Surrogate-model predictions

Formula	Space group	Case	Functional	Remark	Result
Si	-	diffusion of interstitial W, +1 charge state	ML-r2SCAN	-	migration barrier 1.74 eV
ordered Hf₀.₅Zr₀.₅O₂	Pc	Be_Hf-Zn_Hf associate, long-range-ordered alloy	ML-estimated HSE06	shallow levels aren't counted	acceptor level (0/-) above E_v 1.32 eV
monoclinic HfO₂	-	Ti_Hf-Cuᵢ associate	ML-estimated HSE06	-	association energy ((Ti_Hf–Cuᵢ) (q = +3) from Ti_Hf (q = 0) + Cuᵢ (q = +3), isolated defects minus complex) 0.52 eV
C	Fd3̄m	Sn_C-Ti_C associate	ML-estimated HSE06	shallow levels aren't counted	acceptor level (0/-) above E_v 4.06 eV
zinc-blende CSi	-	H_C-Cuᵢ associate	estimated HSE06	shallow levels aren't counted	donor level (+/0) above E_v 0.53 eV
GaInO₄Zn	P2/m	Sb_In-Beᵢ associate, long-range-ordered alloy	ML-HSE06	-	association energy ((Sb_In–Beᵢ) (q = +2) from Sb_In (q = +2) + Beᵢ (q = +2) + 2 e⁻, isolated defects minus complex) -0.75 eV
Al₂O₃	C2/m	diffusion of interstitial N, θ-phase, +1 charge state	ML-r2SCAN	-	migration barrier 1.56 eV
AlN	-	Sn_Al-Crᵢ associate	estimated HSE06	shallow levels aren't counted	acceptor level (0/-) below E_c 1.12 eV
MgO	-	Ba_Mg-Na_Mg associate	estimated HSE06	shallow levels aren't counted	acceptor level (0/-) below E_c 5.48 eV
In2O3	Ia-3	P migration by the interstitial mechanism, bixbyite, charge +3	estimated r2SCAN	-	migration barrier 1.62 eV
zinc-blende SZn	-	Se_S-Ta_Zn associate	estimated HSE06	-	association energy (neutral defects, isolated defects minus complex) 0.24 eV
Ge	-	defect pair of a substitutional K atom and vanadium in an interstitial position	surrogate HSE06	-	association energy (E_F at the CBM, isolated defects minus complex) 1.46 eV
GeO₂	P4₂/mnm	diffusion of interstitial Fe, rutile, +3 charge state	ML-estimated HSE06	-	migration barrier 0.93 eV
β-Si3N4	P63/m	N on Si's site next to Se on N's site	surrogate HSE06	-	association energy ((N_Si–Se_N) (q = -1) from N_Si (q = -2) + Se_N (q = +1), isolated defects minus complex) 3.66 eV
AsGa	-	Ag_Ga-Sn_Ga associate	ML-predicted HSE06	-	association energy ((Ag_Ga–Sn_Ga) (q = -1) from Ag_Ga (q = -2) + Sn_Ga (q = +1), isolated defects minus complex) 0.55 eV
2H-MoS₂	P6₃/mmc	Ga_S-Re_Mo associate	ML-estimated HSE06	-	association energy (neutral defects, isolated defects minus complex) 1.19 eV
Ga₂O₃	C2/m	diffusion of interstitial Pd, β-phase, neutral	surrogate HSE06	-	migration barrier 0.39 eV
rutile O₂Ti	-	Re_Ti-Se_O associate	surrogate HSE06	-	association energy (E_F at midgap, isolated defects minus complex) 0.17 eV
HfSiO4	I41/amd	Ba on Si's site next to C on Hf's site	surrogate HSE06	-	association energy ((Ba_Si–C_Hf) (q = 0) from Ba_Si (q = 0) + C_Hf (q = 0), isolated defects minus complex) 2.92 eV
monoclinic O₂Zr	-	Ba_Zr-La_Zr associate	ML-estimated HSE06	-	association energy ((Ba_Zr–La_Zr) (q = -1) from Ba_Zr (q = 0) + La_Zr (q = -1), isolated defects minus complex) 0.48 eV
GaN	-	P_N-Coᵢ associate	estimated HSE06	-	association energy ((P_N–Coᵢ) (q = +1) from P_N (q = 0) + Coᵢ (q = +1), isolated defects minus complex) 0.2 eV
zinc-blende Si₀.₅Ge₀.₅	-	Ba_Si-Sb_Si associate, long-range-ordered alloy	ML-HSE06	shallow levels aren't counted	acceptor level (0/-) above E_v 0.64 eV
alpha-quartz O₂Si	P3₂21	Na_Si-Zr_Si associate	ML-HSE06	shallow levels aren't counted	triple acceptor level (2-/3-) above E_v 4.25 eV
InP	-	Fe_In-V_In associate	ML-predicted HSE06	-	association energy ((Fe_In–V_In) (q = 0) from Fe_In (q = 0) + V_In (q = 0), isolated defects minus complex) 0.23 eV